Machine-learning estimates, not calculations

- R-3m CuAlO2(01-12)/P6_3/mmc BN(0001) interface: estimated r2SCAN+rVV10 separation work 0.38 J/m2
- P4/mmm Ba2Nb5O9(001)/P6_3/mmc Re(0001) interface: estimated r2SCAN+rVV10 separation work 1.96 J/m2
- Fm-3m Au(110) on R-3m CuCrO2(1-102): estimated r2SCAN+rVV10 (remark: this method failed a lab check: work of separation) separation work 1.31 J/m2
- Pm-3m NdCd(100)/Im-3m K(111) interface: estimated r2SCAN+rVV10 separation work 0.77 J/m2
- Pm-3m LaMg(100)/Pm-3m HfIr3(111) interface: estimated r2SCAN+rVV10 separation work 3.32 J/m2
- Pnma Pd3B(110)/F-43m InSb(110) interface: estimated r2SCAN+rVV10 (remark: this method failed a lab check: work of separation) separation work 2 J/m2
- Fm-3m Pt(110)/C2/m BiS2(110) interface: estimated r2SCAN+rVV10 (remark: this method failed a lab check: work of separation) separation work 2.36 J/m2
- Fm-3m Pd(110)/I4_1/a HfGeO4(001) interface: estimated r2SCAN+rVV10 (remark: this method failed a lab check: work of separation) separation work 1.08 J/m2